Estimates, from a fitted model

For each compound: ML-estimated total thermal conductivity [W/(m K)]; ML-estimated bulk modulus [GPa]; ML-estimated Debye temperature [K]; ML-estimated formation energy [eV/atom]; ML-estimated volume per atom [Å^3]
Cu₀.₅₅Ag₀.₄In₀.₉₂Ga₀.₀₈Te₂: 1.55 39.6 180 -0.31 30.7
Eu0.5Gd1.5Hf2O7: 1.89 174 449 -3.8 13.26
VAgTiBaO₆: 1.18 84 347 -2.6 13.77
Ca3.9Sm0.1Bi3: 0.76 41.0 174 -1.0 31.7
Pr5(GeSb)2: 1.85 62 229 -1.1 29.0
HfEu₂S₁₀As₄: 0.85 34.4 229 -1.0 23.2
La₀.₀₅Ce₀.₉₅Cd₀.₇Sb₂: 1.97 63 207 -0.8 28.2
Si₃N₃.₆₁Br₀.₁O₀.₂₂: 25.5 207 880 -1.4 11.53
Hf0.3Y0.7O1.9: 3.66 159 475 -3.9 13.21
Na9BiTe6: 0.66 21.0 178 -0.9 30.9
Sm1.84Ho0.16SO2: 4.96 118 375 -3.6 17.57
Sm₃Br₀.₉₂Cl₀.₀₈O₄: 2.46 95 318 -3.6 17.72
Sb₂C: 13.7 48.9 239 0.43 20.7
Al₅Lu₃Te₁₂: 1.16 31.8 185 -0.9 31.0
Ag₅Fe₂Ge₂SbS₁₀: 0.454 56 230 -0.38 21.4
Sc₅Li₃P₂As₄: 3.33 68 404 -1.3 18.48
Pd₂EuRbS₆O₂₂: 2.83 26.5 278 -1.6 14.34
PbMo₆O₈: 2.70 145 345 -1.6 12.50
BiSrBaO₃F: 1.14 54 257 -2.7 18.69
InRbTe₂: 0.94 17.4 141 -0.8 36.9
TaKS₂O₇: 2.10 26.7 282 -2.1 14.80
Zr4SiTe4: 2.49 62 254 -1.1 25.1
SrAl2Y2O7: 3.96 176 655 -3.7 11.27
Cs₀.₀₆Na₀.₉₄Br: 1.78 19.7 208 -1.9 28.0